Within ML-r2SCAN with HSE06 band edges, interstitial O in Ge(PtO3)2 (space group P21/c) (in the growth that favours it most) (remark: further charges may be stable) is found to have a formation energy with Fermi level in mid gap of 3.83 eV.
ZnCuTa2 (space group No. 225) was studied in ML-r²SCAN, where its formation energy equals 0.11 eV/atom.
Ge on Al's site in ZnAlGeAs3 (space group Cm) was studied in ML-r2SCAN+rVV10 with HSE06 band edges (remark: further charges may be stable), where its transition level above valence band (+1/0) equals 0.85 eV.
the Cu (001)/BaF2 (111) interface was studied in ML-r2SCAN+rVV10 with HSE06 band edges, where its electron barrier equals 3.29 eV.
V_{Tb}^0 in GaTb (space group No. 221) (Tb-rich growth conditions) was studied in ML-r²SCAN, where its formation energy equals 1.66 eV.
Within ML-r2SCAN on a learned potential's paths, nitrogen diffusion via vacancies in Ti4Al3N7 (space group No. 156) (path: the easiest) is found to have a migration barrier of 2.78 eV.
Within ML-r2SCAN+rVV10, the (11-3) surface of Tl3PbLa (space group C2/m) is found to have a surface energy of 0.65 J/m2.
Within ML-r²SCAN, RuNi2Ta (space group No. 139) is found to have a predicted band gap of 0.00 eV.
Cesium diffusion via vacancies in NpNaCsF6 (space group No. 163) (ion charge: 2, path: the easiest) was studied in ML-HSE06 on a learned potential's paths, where its migration barrier equals 0.91 eV.
Within ML-r²SCAN, the (110) surface of OsO2 (space group P42/mnm) is found to have an adsorption energy of OH by r2SCAN of -0.16 eV.
The (110) surface plane of bismuth antimonate (BiSbO4) (space group No. 36) (from the bulk band edges) was studied in ML-HSE, where its ionization energy equals 7.22 eV.
monocalcium aluminate (CaAl2O4) (space group No. 227) was studied in ML-HSE, where its formation energy equals -3.05 eV/atom.
Within ML-HSE06+D3, VBPbF9 (space group No. 14) is found to have a predicted band gap of 3.95 eV.
Within ML-r2SCAN with HSE06 band edges, V_{Zn} in zinc telluride (ZnTe) (space group No. 186) (Δμ at the growth limit of lowest defect ΔH_f) (remark: further charges may be stable) is found to have a formation energy with Fermi level in mid gap of 0.09 eV.
Within ML-r2SCAN+rVV10, melt-quenched amorphous Si0.58Sr0.34Ca0.08O1.58 (remark: a learned potential made the glass) is found to have a density of 3.29 g/cm³.
V_{Zn} in ZrGa2ZnN4 (space group No. 156) (Δμ at the growth limit of lowest defect ΔH_f) was studied in ML-r2SCAN with HSE06 band edges (remark: further charges may be stable), where its formation energy with Fermi level in mid gap equals 2.73 eV.